Estimates, from a fitted model

ML-estimated fundamental gap [electronvolts]:
K2Hg3Se4 is 1.86
Ca0.95Ba0.05H2O2 is 6.46
Ca2LaH7Pd is 1.41
MnCd3S4 is 2.70
BaSiAg2Se4 is 1.79
Sr0.9Mn0.1RuS3 is 0.45
InAs0.08P0.92 is 1.27
ZnBr is 3.55